Machine-learning estimates, not calculations

ML-estimated HSE06 run on zinc-blende SiGe (space group F-43m), Pd on Ge's site next to interstitial F, an ordered alloy finished: binding energy (positive if they attract) (between neutral defects) = 1.01 eV
estimated HSE06 run on cubic Y2O3 (space group Ia-3), 1NN complex of Na at an interstitial site with Hf on the Y sublattice finished: pair binding energy (Hf_Y(0) + Na_i(0) → Hf_Y–Na_i(0)) = 0.51 eV
estimated HSE06 run on zinc-blende GaAs (space group F-43m), single Hf atom replacing Ga paired with N substituting for As at nearest-neighbour distance finished: neutral binding energy = 0.42 eV
surrogate HSE06 run on monoclinic HfO2, Li at an interstitial site and the Y_Hf substitutional defect side by side finished: binding energy associated with Y_Hf(-1) + Li_i(-1) → Y_Hf–Li_i(-2) = -0.02 eV
ML-predicted HSE06 run on cubic InP (space group F-43m), complex of sodium substituting for indium and a P_In substitution finished: binding energy (positive if they attract) (Fermi level at the valence band's top) = 0.92 eV
estimated HSE06 run on wurtzite ZnO (space group P63mc), nearest-neighbor pair of a Mn atom at an interstitial site and Cl replacing an O atom finished: binding energy when E_F lies at mid-gap = -1.05 eV
estimated HSE06 run on wurtzite GaN (space group P63mc), S on N's site next to interstitial F finished: complex binding energy with E_F at mid-gap = 0.67 eV
ML-estimated HSE06 run on alpha-quartz SiO2 (space group P3221), substitutional P on the O site and S at a site normally held by O side by side finished: binding energy (positive if they attract) (between neutral defects) = 0.56 eV